These calculated values have been blurred a little, so none is exact

Formula & Space group & System & Functional & Remark & Energy released by the reaction Sc_Hf(0) + Sc_Hf(+1) → Sc_Hf–Sc_Hf(+1) [eV] \\
\hline
HfO2 & Pca21 & Sc-on-Hf substitution with Sc substituting for Hf as its nearest neighbour & approximate HSE06 & the host may rearrange around Sc_Hf–Sc_Hf(+1); the host may rearrange around Sc_Hf(+1) & 1.27 \\